Task: estimate the ML-r²SCAN+rVV10 result for 1L palladium disulfide supported on zirconium silicon sulfide.
Answer: unrelaxed interfacial cleavage energy 0.29 J m⁻²

Q: What does ML-r²SCAN+rVV10 give for monolayer MoSSe (S side down) on VS2?
A: The unrelaxed interfacial cleavage energy is 0.34 J m⁻².

Q: What does ML-r²SCAN+rVV10 give for 1L germanium selenide supported on zirconium carbide (100)?
A: The unrelaxed interfacial cleavage energy is 1.03 J m⁻².

Q: What does ML-r²SCAN+rVV10 give for 1L phosphorene supported on tungsten disilicide (110)?
A: The unrelaxed interfacial cleavage energy is 1.93 J m⁻².

Q: What does ML-r²SCAN+rVV10 give for 1L WSSe (Se side down) supported on HfSiS?
A: The unrelaxed interfacial cleavage energy is 0.30 J m⁻².

Q: What does ML-r²SCAN+rVV10 give for monolayer ZrS3 on Co(10-10)?
A: The unrelaxed interfacial cleavage energy is 3.31 J m⁻².

Task: estimate the ML-r²SCAN+rVV10 result for 1L bismuth oxychloride supported on ruthenium(11-20).
Answer: unrelaxed interfacial cleavage energy 0.87 J m⁻²

Task: estimate the ML-r²SCAN+rVV10 result for monolayer SnO on W(111).
Answer: unrelaxed interfacial cleavage energy 2.26 J m⁻²

Q: What does ML-r²SCAN+rVV10 give for monolayer PdS2 on TiTe2?
A: The unrelaxed interfacial cleavage energy is 0.27 J m⁻².

Task: estimate the ML-r²SCAN+rVV10 result for 1L phosphorene supported on titanium(11-20).
Answer: unrelaxed interfacial cleavage energy 6.99 J m⁻²

Q: What does ML-r²SCAN+rVV10 give for monolayer GaSe on Cd(10-10)?
A: The unrelaxed interfacial cleavage energy is 0.30 J m⁻².

Q: What does ML-r²SCAN+rVV10 give for 1L MoSSe (S side down) supported on aluminum(100)?
A: The unrelaxed interfacial cleavage energy is 0.49 J m⁻².

Task: estimate the ML-r²SCAN+rVV10 result for 1L bismuth oxybromide supported on osmium(10-10).
Answer: unrelaxed interfacial cleavage energy 0.64 J m⁻²

Task: estimate the ML-r²SCAN+rVV10 result for 1L tungsten disulfide supported on tantalum(110).
Answer: unrelaxed interfacial cleavage energy 1.81 J m⁻²

Task: estimate the ML-r²SCAN+rVV10 result for 1L α-In2Se3 (octahedral indium down) supported on palladium(100).
Answer: unrelaxed interfacial cleavage energy 2.12 J m⁻²

Q: What does ML-r²SCAN+rVV10 give for 1L titanium trisulfide supported on lead(100)?
A: The unrelaxed interfacial cleavage energy is 0.43 J m⁻².

Q: What does ML-r²SCAN+rVV10 give for 1L gallium selenide supported on titanium disulfide?
A: The unrelaxed interfacial cleavage energy is 0.25 J m⁻².

Task: estimate the ML-r²SCAN+rVV10 result for 1L bismuth telluride supported on titanium nitride (100).
Answer: unrelaxed interfacial cleavage energy 0.65 J m⁻²

Task: estimate the ML-r²SCAN+rVV10 result for monolayer HfSe2 on Cd(10-10).
Answer: unrelaxed interfacial cleavage energy 0.43 J m⁻²

Task: estimate the ML-r²SCAN+rVV10 result for 1L molybdenum diselenide supported on titanium nitride (100).
Answer: unrelaxed interfacial cleavage energy 0.73 J m⁻²

Task: estimate the ML-r²SCAN+rVV10 result for 1L bismuth oxyiodide supported on nickel disilicide (111).
Answer: unrelaxed interfacial cleavage energy 0.28 J m⁻²

Q: What does ML-r²SCAN+rVV10 give for 1L zirconium disulfide supported on copper(111)?
A: The unrelaxed interfacial cleavage energy is 1.16 J m⁻².

Task: estimate the ML-r²SCAN+rVV10 result for 1L antimony telluride supported on zinc(0001).
Answer: unrelaxed interfacial cleavage energy 0.49 J m⁻²

Task: estimate the ML-r²SCAN+rVV10 result for monolayer MoSSe (S side down) on Pb(110).
Answer: unrelaxed interfacial cleavage energy 0.48 J m⁻²